Estimated by a model fitted to DFT

Q: What does ML-predicted r²SCAN+rVV10 give for A15 Nb$_3$Au(111)/rhombohedral Sb(0001)?
A: The interface separation energy is 2.41 J m-2.

Q: What does ML-predicted r²SCAN+rVV10 give for tetragonal WSi$_2$(110)/hexagonal Ta$_2$AlC(0001)?
A: The interface separation energy is 5.13 J m-2.

Task: estimate the ML-predicted r²SCAN+rVV10 result for tetragonal Sr$_4$P$_2$O(001)/cubic SrF$_2$(111).
Answer: interface separation energy 0.51 J m-2

Q: What does ML-predicted r²SCAN+rVV10 give for AgMg(110) on ZrO2(100) (polar orthorhombic hafnia structure) (remark: this method failed a lab check: a work of adhesion's change between two substrates)?
A: The work of interfacial separation per unit area is 1.03 J m-2.

Q: What does ML-predicted r²SCAN+rVV10 give for tetragonal TiGa$_3$(112)/hexagonal Ta$_5$N$_6$(10$\bar{1}$0)?
A: The interface separation energy is 3.55 J m-2.

Task: estimate the ML-predicted r²SCAN+rVV10 result for P42/mnm TaO2(101) on P-6m2 ZrTe(10-11).
Answer: interface separation energy 2.18 J m-2

Q: What does ML-predicted r²SCAN+rVV10 give for hexagonal HfB$_2$(0001)/cubic ZrB$_{12}$(100)?
A: The interface separation energy is 5.44 J m-2.

Q: What does ML-predicted r²SCAN+rVV10 give for CsCl-type PrMg(110)/orthorhombic InS(010) (remark: this method failed a lab check: work of separation)?
A: The interface separation energy is 2.26 J m-2.